Machine-learning estimates, not calculations

[ML-r²SCAN] monoclinic InGaZnO4 (indium gallium zinc oxide) in #10, P_i diffusion, ordered crystalline, q = +3: migration barrier = 1.68 eV
[ML-estimated r²SCAN] trigonal La2O3 (lanthanum oxide) in #164, P_i diffusion, hexagonal, q = +3: migration barrier = 1.92 eV
[ML-r²SCAN] hexagonal ZnO (zinc oxide) in #186, Cr_i diffusion, wurtzite, q = +2: migration barrier = 0.91 eV
[ML-r²SCAN] tetragonal TiO2 (titanium oxide) in #136, interstitial vanadium diffusion, rutile, q = +3: migration barrier = 1.2 eV
[ML-r²SCAN] cubic ZnTe (zinc telluride) in #216, diffusion of Zn-site Re via Zn vacancies, zinc-blende, q = +1: migration barrier = 1.82 eV
[surrogate r²SCAN] hexagonal WS2 (tungsten sulfide) in #194, Sn_i diffusion, bulk 2H, q = 0: migration barrier = 1.19 eV
[estimated r²SCAN] HfO2 in Pca21, Mn migration by the interstitial mechanism, polar orthorhombic, charge +2: migration barrier = 2.83 eV
[ML-estimated r²SCAN] cubic SiC in #216, Mn_i diffusion, 3C, q = 0: migration barrier = 2.39 eV
[surrogate r²SCAN] rhombohedral Al2O3 (aluminum oxide) in #167, diffusion of O-site Te via O vacancies, corundum, q = 0: migration barrier = 4.7 eV
[ML-estimated r²SCAN] tetragonal GeO2 in #136, La_i diffusion, rutile, q = +3: migration barrier = 1.93 eV
[surrogate r²SCAN] cubic Sc2O3 (scandium oxide) in #206, N_i diffusion, bixbyite, q = +1: migration barrier = 1.57 eV
[ML-predicted r²SCAN] C in Fd-3m, Bi migration by the vacancy mechanism, diamond-cubic, on C's site, paired with a vacancy of C, charge +1: migration barrier = 11 eV
[ML-estimated r²SCAN] cubic ZnSe (zinc selenide) in #216, diffusion of Se-site S via Se vacancies, zinc-blende, q = -2: migration barrier = 2.47 eV
[surrogate r²SCAN] Ga2O3 in C2/m, Re migration by the vacancy mechanism, β-phase, on Ga's site, paired with a vacancy of Ga, charge -3: migration barrier = 2.62 eV
[ML-predicted HSE] YOF in R-3m, Br migration by the interstitial mechanism, rhombohedral, charge +3: migration barrier = 1.73 eV
[estimated r²SCAN] Cu2O in Pn-3m, Si migration by the interstitial mechanism, cuprite, charge 0: migration barrier = 0.67 eV